{"compound": "Sc3La/a-Al2O3", "method": "ML-r2SCAN meta-GGA", "remark": "a learned potential made the glass", "unrelaxed interfacial separation energy per unit area [J/m²]": 4.01}